Estimates for ideal, clean interfaces

ZrN (100)/ScSe (100) stack / estimated r2SCAN+rVV10 / work of separation 0.83 J/m²
Fd-3m MgCu2(100) on Fm-3m HfN(100) / estimated r2SCAN+rVV10 / work of separation 2.13 J/m²
PrB6 (111)/CaSnF6 (01-12) stack / estimated r2SCAN+rVV10 (remark: this method failed a lab check: work of separation) / work of separation 0.88 J/m²
YAg (110)/Pt (100) stack / estimated r2SCAN+rVV10 / work of separation 4.59 J/m²
TiAl3 (101)/trigonal SiO2 (01-11) stack / estimated r2SCAN+rVV10 (remark: this method failed a lab check: work of separation) / work of separation 2.08 J/m²
NiB (111)/NiSb2 (110) stack / estimated r2SCAN+rVV10 / work of separation 2.23 J/m²
Pm-3m VIr3(100) on P63/mmc LaSeF(10-10) / estimated r2SCAN+rVV10 (remark: this method failed a lab check: work of separation) / work of separation 0.99 J/m²
Ta2B (101) covered by Mg (0001) / estimated r2SCAN+rVV10 (remark: this method has passed no lab check, and failed one on pairs that react) / work of separation 2.56 J/m²
Ag (110)/BiOBr (001) stack / estimated r2SCAN+rVV10 (remark: this method failed a lab check: work of separation) / work of separation 0.52 J/m²
HfIr3 (111)/ThIr5 (0001) stack / estimated r2SCAN+rVV10 / work of separation 5.68 J/m²
SrNbO3 (010)/BaZrN2 (001) stack / estimated r2SCAN+rVV10 (remark: this method failed a lab check: work of separation) / work of separation 3.18 J/m²
P4/mmm MnAl(001) on I4/m Ti5Se4(110) / estimated r2SCAN+rVV10 / work of separation 1.7 J/m²
Im-3m W(100) on P4/mmm MnGa(001) / estimated r2SCAN+rVV10 / work of separation 4.9 J/m²
InGa3N4 (010) [wurtzite (11-20)]/CaPtF6 (01-12) stack / estimated r2SCAN+rVV10 / work of separation 0.95 J/m²
W2B (101) covered by Pt (001) / estimated r2SCAN+rVV10 (remark: this method has passed no lab check, and failed one on pairs that react) / work of separation 5.69 J/m²
P63/mmc LaSeF(10-12) on P63/mmc WS2(0001) / estimated r2SCAN+rVV10 / work of separation 0.42 J/m²
Pm-3m ScPd3(110) on Fm-3m Al(100) / estimated r2SCAN+rVV10 / work of separation 4.16 J/m²
Fm-3m CaTe(100) on Fd-3m ZnAl2S4(100) / estimated r2SCAN+rVV10 / work of separation 0.3 J/m²
Ti3AlC2 (0001)/CdCl2 (0001) stack / estimated r2SCAN+rVV10 (remark: this method failed a lab check: work of separation) / work of separation 2.09 J/m²
Co2Si (101)/Ti5Se4 (110) stack / estimated r2SCAN+rVV10 / work of separation 2.43 J/m²
ZrH2 (101)/CuS (0001) stack / estimated r2SCAN+rVV10 / work of separation 1.76 J/m²
TaIr3 (100)/ZnSnAs2 (100) stack / estimated r2SCAN+rVV10 (remark: this method failed a lab check: work of separation) / work of separation 3.3 J/m²
Ti5Si3 (0001)/TiS2 (0001) stack / estimated r2SCAN+rVV10 (remark: this method failed a lab check: work of separation) / work of separation 2.48 J/m²
Sc2Si2O7 (110)/Ho2O2Se (0001) stack / estimated r2SCAN+rVV10 / work of separation 1.31 J/m²